Surrogate-model predictions

Crystal, Theory, Remark, Ideal work of separation [J m-2]
orthorhombic Cs2P3(100)/t-ZrO2(100), surrogate r²SCAN+rVV10, -, 0.6
rhombohedral ZnSnF6(01-12)/chalcopyrite AgAlTe2(110), surrogate r²SCAN+rVV10, -, 0.3
A15 Nb3Au(100)/γ-Ca2GeO4(100), surrogate r²SCAN+rVV10, this method failed a lab check: work of separation, 1.6
orthorhombic Sc2Se3(001)/cubic perovskite KMgH3(110), surrogate r²SCAN+rVV10, -, 0.9
tetragonal Hf3Ge2(110)/monoclinic MoO2(10-1), surrogate r²SCAN+rVV10, -, 3.5
F-43m CdSe(110) on I4/mmm Pr2O2Te(103), surrogate r²SCAN+rVV10, -, 0.6
trigonal Mg3Sb2(0001)/TiO2(112) [I41/amd], surrogate r²SCAN+rVV10, -, 0.9
Pm-3n W(100) on I4/mmm Ba2ZrS4(001), surrogate r²SCAN+rVV10, this method failed a lab check: work of separation, 2.1
Pm-3m NbO(100) on Pm-3m CoAl(100), surrogate r²SCAN+rVV10, -, 5
Fm-3m Pt(111) on Fm-3m ThP(100), surrogate r²SCAN+rVV10, -, 3.6
P-4m2 InGaAs2(112) [zincblende (110)] on Fd-3m ZnGa2O4(110), surrogate r²SCAN+rVV10, -, 1.2
rhombohedral Ni3Se2(01-12)/rhombohedral RbHoSe2(10-14), surrogate r²SCAN+rVV10, this method failed a lab check: work of separation, 0.4
tetragonal CuAl2(101)/cubic RbAu(110), surrogate r²SCAN+rVV10, this method failed a lab check: work of separation, 1.3
orthorhombic Pt3Ge2(001)/hexagonal PdTe(0001), surrogate r²SCAN+rVV10, -, 1.8
P63/mmc Os(0001) on P63mc CuI(0001)B, surrogate r²SCAN+rVV10, this method failed a lab check: work of separation, 1.7
monoclinic ZrSe3(001)/antifluorite K2S(111), surrogate r²SCAN+rVV10, -, 0.3
trigonal BeF2(10-10)/orthorhombic Al4CO4(110), surrogate r²SCAN+rVV10, -, 1.7
loellingite FeAs2(101)/tetragonal PbClF(001), surrogate r²SCAN+rVV10, -, 0.5
P21/m ZrSe3(001) on R-3m Sr3P2O8(0001), surrogate r²SCAN+rVV10, -, 0.3
Im-3m V(100) on P63/mmc Cd(0001), surrogate r²SCAN+rVV10, -, 2.3
B2 NdHg(110)/antifluorite Na2Te(110), surrogate r²SCAN+rVV10, this method failed a lab check: work of separation, 0.9
trigonal MgBr2(0001)/orthorhombic Ag3PSe4(010), surrogate r²SCAN+rVV10, -, 0.2
Fm-3m Co2FeAl(110) on P42/mnm GeO2(100), surrogate r²SCAN+rVV10, this method failed a lab check: work of separation, 1.5
face-centered cubic Ac(111)/orthorhombic Nb5B6(010), surrogate r²SCAN+rVV10, -, 2.9